Rough figures, taken from calculations and perturbed at random

compound & space group & system & theory & remark & result \\
\hline
zircon (ZrSiO$_{4}$) & - & (F$_{O}$–V$_{Si}$) defect complex & approximate hybrid DFT (HSE06) & F_O–v_Si can rearrange into a lower defect; v_Si can rearrange into a lower defect & association energy for (F$_{O}$-V$_{Si}$)$^{3-}$ formed from F$_{O}^{+}$ + V$_{Si}^{4-}$ (energy released on pairing) 2.84 eV \\
wurtzite GaN & P63mc & As on N's site next to a vacancy of N & approximate hybrid DFT (HSE06) & - & (0/−) level relative to the valence band maximum 2.5 eV \\
monoclinic HfO$_{2}$ & - & diffusion of Hf-site In via Hf vacancies, charge state -5 & approximate DFT (r2SCAN) & The guest and the vacancy have formal charges of one sign, so they may repel, and be kept together only by the definition & migration barrier along [0 0 1] 2.64 eV \\
AlN & P63mc & O migration by the vacancy mechanism, wurtzite, on N's site, paired with a vacancy of N, charge +2 & approximate DFT (r2SCAN) & The guest and the vacancy have formal charges of one sign, so they may repel, and be kept together only by the definition & ΔE$_{m}$ for migration in the (0 0 1) plane 4.46 eV \\
bulk 2H-MoS$_{2}$ & - & migration of the La interstitial, charge state +3 & approximate hybrid DFT (HSE06) & r2SCAN's barrier changed by -0.38 eV from the smaller supercell to the larger, so it may not be converged in the cell's size & ΔE$_{m}$ for migration in the (0 0 1) plane 1.71 eV \\
bixbyite In$_{2}$O$_{3}$ & Ia$\bar{3}$ & (W$_{In}$–Zr$_{In}$) defect complex & approximate hybrid DFT (HSE06) & - & association energy for (W$_{In}$-Zr$_{In}$)$^{4+}$ formed from W$_{In}^{3+}$ + Zr$_{In}^{+}$ (energy released on pairing) -1.04 eV \\
β-Ga$_{2}$O$_{3}$ & - & (Be$_{Ga}$–In$_{Ga}$) defect complex & approximate hybrid DFT (HSE06) & - & association energy for Fermi level at the host's own trapped hole's level (energy released on pairing) 0.4 eV \\
wurtzite ZnO & P63mc & Al on Zn's site next to Cu on Zn's site & approximate hybrid DFT (HSE06) & - & association energy for (Al$_{Zn}$-Cu$_{Zn}$)$^{0}$ formed from Al$_{Zn}^{+}$ + Cu$_{Zn}^{0}$ + e⁻ (energy released on pairing) 0.32 eV \\
tetragonal SrTiO$_{3}$ & - & migration of the Ar interstitial, charge state 0 & approximate DFT (r2SCAN) & - & ΔE$_{m}$ for migration in the (1 $\bar{1}$ 0) plane 0.38 eV \\
2H-WS$_{2}$ & P6$_{3}$/mmc & (Cl$_{S}$–H$_{i}$) defect complex & approximate hybrid DFT (HSE06) & - & (2+/0) level relative to the valence band maximum 0.35 eV \\
WC-type TaN & - & diffusion of Ta-site Re via Ta vacancies & approximate DFT (r2SCAN) & - & ΔE$_{m}$ for migration in the (0 0 1) plane 3.74 eV \\
zinc blende Si$_{0.5}$Ge$_{0.5}$ & - & (V$_{Ge}$–H$_{i}$) defect complex, modeled as an ordered alloy & approximate hybrid DFT (HSE06) & v_Ge–H_i(-1) can rearrange into a lower defect; v_Ge–H_i(-2) can rearrange into a lower defect & (−/2−) level relative to the valence band maximum 0.82 eV \\
β-Si$_{3}$N$_{4}$ & - & (O$_{N}$–Si$_{N}$) defect complex & approximate hybrid DFT (HSE06) & some electrons of O_N–Si_N(-4) may be the host's own; O_N–Si_N(-4) may not be converged & (2−/4−) level relative to the valence band maximum 4.92 eV \\
quartz (SiO$_{2}$) & P3$_{2}$21 & (Ge$_{Si}$–Sn$_{Si}$) defect complex & approximate hybrid DFT (HSE06) & - & association energy for neutral pair from neutral constituents (energy released on pairing) 0.28 eV \\
rhombohedral LiTaO$_{3}$ & - & migration of the Pt interstitial, charge state +2 & approximate hybrid DFT (HSE06) & - & 3D migration barrier 1.58 eV \\
YOF & R-3m & Ru migration by the interstitial mechanism, rhombohedral, charge +1, unpaired electrons: 1 & approximate DFT (r2SCAN) & The lowest form's or the saddle's largest moves, in the smaller cell and then in HSE06, add up to over 0.8 Å, so HSE06's value is less sure & ΔE$_{m}$ for migration in the (0 0 1) plane 3.32 eV \\